Surrogate-model predictions

| compound | theory | remark | result |
|---|---|---|---|
| I4/mmm NbPd3(001) on Pm-3m Cu3Au(111) | estimated r²SCAN+rVV10 | - | interface separation energy 3.68 J/m^2 |
| tetragonal TaO2(100)/rhombohedral HgIn(11-20) stack | estimated r²SCAN+rVV10 | - | interface separation energy 0.54 J/m^2 |
| hexagonal NdGa2(0001)/cubic Pd(100) stack | estimated r²SCAN+rVV10 | - | interface separation energy 4.1 J/m^2 |
| cubic CoAl(110)/cubic TlCl(110) stack | estimated r²SCAN+rVV10 | this method failed a lab check: work of separation | interface separation energy 0.66 J/m^2 |
| Pbam Bi2Al4O9(001) on F-43m AlAs(100) | estimated r²SCAN+rVV10 | - | interface separation energy 1.51 J/m^2 |
| cubic HfW2(100)/cubic CaS(100) stack | estimated r²SCAN+rVV10 | this method failed a lab check: work of separation | interface separation energy 1.37 J/m^2 |
| cubic LaMg3(100)/tetragonal Ba2OTe(001) stack | estimated r²SCAN+rVV10 | this method failed a lab check: work of separation | interface separation energy 0.76 J/m^2 |
| tetragonal GeO2(101)/orthorhombic GeS(100) stack | estimated r²SCAN+rVV10 | - | interface separation energy 0.35 J/m^2 |
| Au(111) coating on N-terminated MoN(11−20) | estimated r²SCAN+rVV10 | this method has passed no lab check, and failed one on pairs that react | work of interfacial separation per unit area 0.79 J/m^2 |
| Pa-3 MgTe2(100) on Fm-3m RbBr(110) | estimated r²SCAN+rVV10 | - | interface separation energy 0.23 J/m^2 |
| Fm-3m Rh(100) on Pnma Cr3C(011) | estimated r²SCAN+rVV10 | - | interface separation energy 5.51 J/m^2 |
| tetragonal TiAlN2(110) [rock salt (100)]/tetragonal ZrSiSe(001) stack | estimated r²SCAN+rVV10 | - | interface separation energy 0.84 J/m^2 |
| cubic TiC(100)/cubic NdMg2(100) stack | estimated r²SCAN+rVV10 | - | interface separation energy 2.17 J/m^2 |
| cubic PtIn2(111)/cubic ThTe(110) stack | estimated r²SCAN+rVV10 | - | interface separation energy 1.56 J/m^2 |
| C2/c LiTa3O8(110) on Pnma Ca2SiO4(010) | estimated r²SCAN+rVV10 | - | interface separation energy 0.96 J/m^2 |
| monoclinic BiSe2(10-1)/monoclinic ZrO2(110) stack | estimated r²SCAN+rVV10 | - | interface separation energy 0.73 J/m^2 |
| orthorhombic SrCO3(101)/cubic KF(100) stack | estimated r²SCAN+rVV10 | - | interface separation energy 0.52 J/m^2 |
| cubic Fe(110)/monoclinic SrBi2O4(100) stack | estimated r²SCAN+rVV10 | this method failed a lab check: work of separation | interface separation energy 0.85 J/m^2 |
| Ni(111) coating on LiGaO2(010) | estimated r²SCAN+rVV10 | this method failed a lab check: a work of adhesion's change between two substrates | work of interfacial separation per unit area 1.58 J/m^2 |
| cubic YSb(100)/cubic Nb(110) stack | estimated r²SCAN+rVV10 | - | interface separation energy 2.21 J/m^2 |
| cubic PbS(110)/orthorhombic ZnCl2(010) stack | estimated r²SCAN+rVV10 | - | interface separation energy 0.65 J/m^2 |
| tetragonal ZnF2(100)/cubic Mg2Si(111) stack | estimated r²SCAN+rVV10 | - | interface separation energy 0.96 J/m^2 |
| Pm-3m Cu3Au(100) on F-43m BeSe(100) | estimated r²SCAN+rVV10 | this method failed a lab check: work of separation | interface separation energy 1.57 J/m^2 |
| cubic CoSi(100)/orthorhombic Ta5B6(010) stack | estimated r²SCAN+rVV10 | - | interface separation energy 4.09 J/m^2 |